Machine-learning estimates, not calculations

Calculations on Ti3InN(111) on a CsF(100) substrate with ML-r²SCAN+rVV10 (remark: this method failed a lab check: work of separation) yield a work of separation of 0.4 J/m².
With ML-r²SCAN+rVV10, we obtain for Pm-3m MgAg(110) on P63/mmc Ru(0001) a work of separation of 3.1 J/m².
With ML-r²SCAN+rVV10, we obtain for Cu2CdGeTe4(001) on a Na2Te(111) substrate a work of separation of 0.4 J/m².
Calculations on GaP(110) on a SnTe(110) substrate with ML-r²SCAN+rVV10 yield a work of separation of 0.4 J/m².
Calculations on BaAgSb(11-20) on an AlF3(0001) substrate with ML-r²SCAN+rVV10 yield a work of separation of 0.9 J/m².
With ML-r²SCAN+rVV10, we obtain for P63/mmc Hf2S(10-12) on P63/mmc Zr(10-10) a work of separation of 3.5 J/m².
With ML-r²SCAN+rVV10, we obtain for NbGa3(112) on a NiSi(001) substrate a work of separation of 2.8 J/m².
Calculations on BaPd(010) on an Ag2BaS2(10-11) substrate with ML-r²SCAN+rVV10 (remark: this method failed a lab check: work of separation) yield a work of separation of 0.8 J/m².
Calculations on LaS(100) on a Mo5Si3(101) substrate with ML-r²SCAN+rVV10 yield a work of separation of 1.9 J/m².
With ML-r²SCAN+rVV10, we obtain for Nb(110) on a CdP2(100) substrate (remark: this method failed a lab check: work of separation) a work of separation of 2.3 J/m².
With ML-r²SCAN+rVV10, we obtain for Sr(001)/Zr-ended Zr2SnC(0001) (remark: this method has passed no lab check, and failed one on pairs that react) a work of separation of 1.6 J/m².
Calculations on P-3m1 Ag2F(01-11) on Fm-3m PtSn2(110) with ML-r²SCAN+rVV10 yield a work of separation of 1.3 J/m².